# ML estimates for known or invented materials (not calculations)

ML-r2SCAN+rVV10 predicts that β-Be<sub>3</sub>N<sub>2</sub> (temperature: 300) has an isotope-pure κ<sub>ph</sub> at T = 300 K, averaged over directions (BTE, r2SCAN) of 52 W/m·K.

ML-r2SCAN+rVV10 gives Sr<sub>2</sub>MnZrS<sub>5</sub> [Fmmm] (at T = 300 K) a phonon thermal conductivity of the isotopically pure crystal of 1.24 W/m·K.

ML-r2SCAN+rVV10 gives ZnGa<sub>2</sub>SeS<sub>3</sub> [P-3m1] (at T = 300 K) a phonon thermal conductivity of the isotopically pure crystal of 11.2 W/m·K.

ML-r2SCAN predicts that WSi<sub>2</sub>O<sub>7</sub> [C2] (at T = 300 K) has a phonon thermal conductivity of the isotopically pure crystal of 4.9 W/m·K.

ML-r2SCAN+rVV10 gives ordered Zn<sub>0.5</sub>Cd<sub>0.5</sub>In<sub>2</sub>S<sub>4</sub> [Cm] (at T = 300 K) a phonon thermal conductivity of the isotopically pure crystal of 4.0 W/m·K.

ML-r2SCAN+rVV10 gives ordered In<sub>0.125</sub>Ga<sub>0.875</sub>As [F-43m] an isotope-pure κ<sub>ph</sub> at T = 300 K, averaged over directions (BTE, r2SCAN) of 25.8 W/m·K.

ML-r2SCAN predicts that NZP-type BaZr<sub>4</sub>(PO<sub>4</sub>)<sub>6</sub> (at T = 300 K) has a phonon thermal conductivity of the isotopically pure crystal of 1.06 W/m·K.

ML-r2SCAN predicts that ZnSiAs<sub>2</sub> [P-4m2] (temperature: 300) has an isotope-pure κ<sub>ph</sub> at T = 300 K, averaged over directions (BTE, r2SCAN) of 33 W/m·K.

ML-r2SCAN predicts that Fe<sub>2</sub>Pb<sub>2</sub>O<sub>7</sub> [Fd-3m] (at T = 300 K) has a phonon thermal conductivity of the isotopically pure crystal of 2.51 W/m·K.

ML-r2SCAN gives CaZn<sub>5</sub>P<sub>4</sub> [P-3m1] (at T = 300 K) a phonon thermal conductivity of the isotopically pure crystal of 2.60 W/m·K.

ML-r2SCAN gives Fe<sub>2</sub>GeSb<sub>3</sub>As<sub>3</sub>O<sub>17</sub> [P2<sub>1</sub>/c] (at T = 300 K) a phonon thermal conductivity of the isotopically pure crystal of 2.57 W/m·K.

ML-r2SCAN predicts that HfCd4SiGe2N8 [P21] has an isotope-pure κ<sub>ph</sub> at T = 300 K, averaged over directions (BTE, r2SCAN) of 14.4 W/m·K.